| formula | space group | functional | remark | result |
|---|---|---|---|---|
| La₂O₂Se(011̄1) grown on MoSe₂(0001) | - | ML-r2SCAN+rVV10 with HSE06 band edges | - | valence band offset E_v(La₂O₂Se) − E_v(MoSe₂) 0.1 eV |
| Li2MgSn2S6 | C2 | ML-DFT (r2SCAN) | - | hole effective mass m_h* 1.3 mₑ |
| glassy Hf₀.₆₇W₀.₂₇K₀.₀₄Ta₀.₀₂O₂.₂₂ | - | ML-r2SCAN+rVV10 | a learned potential made the glass | Young's modulus 91 GPa |
| Hf3Si2 on SiGe(110) | - | ML-DFT (r2SCAN) | - | interface energy 1.1 J/m^2 |
| C4H3N3O4Zn | Pca21 | ML-r2SCAN+rVV10 | - | bulk modulus B_0 25 GPa |
| In/6H-SiC(0001̄) metal-semiconductor junction | - | ML-r2SCAN with HSE06 band edges | this method failed a lab check | Schottky barrier height for electrons 2.4 eV |
| Ti₃SBr₄O₃ | P3 | ML-r2SCAN+U+rVV10 | - | conduction-band effective mass 4 mₑ |
| glassy Zr₀.₈₅Sc₀.₁₂Ta₀.₀₃Ox | - | ML-r2SCAN with HSE06's shift | a learned potential made the glass; this method failed a lab check | predicted Tauc gap energy E_T 5.0 eV |
| Ni3In2Bi5 | C2/m | ML-DFT (r2SCAN) | - | intraband plasma frequency 3.6 eV |
| La₀.₅Y₀.₅ScO₃/BiGa₀.₂₅Sc₀.₇₅O₃ on PbSnO₃(001) | - | an ML model of a dielectric-dependent hybrid + spin-orbit coupling | this method failed a lab check | conduction band offset E_c(BiGa₀.₂₅Sc₀.₇₅O₃) − E_c(La₀.₅Y₀.₅ScO₃) -1.9 eV |
| Cu host with Y solute at T = 700 K | - | ML-DFT (r2SCAN) | - | free energy change per solute atom on segregation from the bulk to grain boundaries -1.4 eV |
| Y₂Zn₃Sn₃As₈ | I4̄2d | ML-GW (G0W0@HSE06) | - | predicted VBM–CBM gap 1.0 eV |